ML estimates for real and hypothetical materials (not first-principles results):

ML-r2SCAN meta-GGA run on Y3Ir3O11 in Pn-3 finished: logarithmic volume derivative of the magnetic moment = 0.85
ML-r2SCAN meta-GGA run on ScHf2NiCu2Al3 in Amm2 finished: luminous transmittance of a 10 nm thick film = 24.9 %